Rough figures, taken from calculations and perturbed at random

Task: estimate the approximate HSE06 result for an interstitial Fe atom directly beside one In atom in place of a host Si atom in c-Si.
Answer: binding energy for E_F pinned at the conduction band's bottom 0.21 eV

Q: What does approximate HSE06 give for Ta occupying one Hf site directly beside Zr on the Hf sublattice in polar orthorhombic HfO2?
A: The binding energy (positive if they attract) (Ta_Hf(-1) + Zr_Hf(0) → Ta_Hf–Zr_Hf(-1)) is 0.13 eV.

Q: What does approximate HSE06 give for Be substituting for Ga adjacent to a vacant Ga site in zinc-blende GaAs [F-43m] (remark: Be_Ga–v_Ga can rearrange into a lower defect; v_Ga can rearrange into a lower defect)?
A: The binding energy (positive if they attract) (Be_Ga(-1) + v_Ga(-1) → Be_Ga–v_Ga(-2)) is -0.29 eV.

Task: estimate the approximate HSE06 result for a nearest-neighbor pair of Zr substituting for Al and B replacing an Al atom in wurtzite AlN [P63mc].
Answer: equilibrium binding energy at the valence band's top -0.04 eV

Task: estimate the approximate HSE06 result for the P_Se-V_Se complex in 2H-WSe2 [P63/mmc].
Answer: binding energy (positive if they attract) (P_Se(-1) + v_Se(0) → P_Se–v_Se(-1)) -0.09 eV

Task: estimate the approximate HSE06 result for B on C's site next to O on C's site in 4H-SiC.
Answer: binding energy (positive if they attract) (B_C(-1) + O_C(0) → B_C–O_C(-1)) 0.47 eV

Task: estimate the approximate HSE06 result for the Si_B-Si_B pair in hexagonal BN.
Answer: binding energy of the pair in charge state +2 -0.64 eV

Q: What does approximate HSE06 give for the first-neighbour pair formed by C on the S sublattice and a single Ta atom replacing Mo in 2H-MoS2 [P63/mmc]?
A: The binding energy of the pair in charge state -2 is -0.57 eV.

Q: What does approximate HSE06 give for a single Sc atom replacing Hf with a vacancy on the O sublattice as its nearest neighbour in Hf0.5Zr0.5O2 in hafnia's polar orthorhombic form, with Hf and Zr in alternate (001) planes?
A: The binding energy of the -2 complex is -0.03 eV.

Q: What does approximate HSE06 give for one K atom in place of a host Sn atom paired with In on the Sn sublattice at nearest-neighbour distance in litharge-type SnO?
A: The charge-neutral pair binding energy is 0.02 eV.

Task: estimate the approximate HSE06 result for a complex of one As atom in place of a host N atom and the As_N substitutional defect at nearest-neighbour separation in wurtzite GaN [P63mc].
Answer: neutral binding energy 0.05 eV

Q: What does approximate HSE06 give for a nearest-neighbor pair of a H interstitial and O on the S site in 2H-WS2?
A: The binding energy (positive if they attract) (Fermi level at the valence band's top) is 1.02 eV.

Q: What does approximate HSE06 give for Te on Sb's site next to a vacancy of Ga in zinc-blende GaSb [F-43m]?
A: The fixed-charge binding energy (q = -2) is 1 eV.

Task: estimate the approximate HSE06 result for the H_i defect with Mg at a site normally held by Al as its nearest neighbour in α-Al2O3 [R-3c].
Answer: energy gain upon Mg_Al(+1) + H_i(+1) → Mg_Al–H_i(+2) 0.28 eV

Task: estimate the approximate HSE06 result for an extra Li atom between lattice sites adjacent to C substituting for Si in α-quartz SiO2 (remark: C_Si–Li_i can rearrange into a lower defect; the host may rearrange around Li_i(-1)).
Answer: binding energy (positive if they attract) (C_Si(0) + Li_i(-1) → C_Si–Li_i(-1)) 1.81 eV

Q: What does approximate HSE06 give for B on C's site next to interstitial H in diamond?
A: The fixed-charge binding energy (q = -2) is -0.93 eV.